Estimates, from a fitted model

ML-estimated atomic volume Ω [Å³]
CuFeAsO5 | 11.69
orthorhombic DyS0.1Se0.9I (Pmmn) | 34.4
MgK2S2 | 27.2
Cs4H4Mo5O23Se2 | 15.85
CsNdGeS4 | 28.0
TaGe3 | 16.72
Pd2Y3SeOF15 | 14.33
AlGe2 | 19.42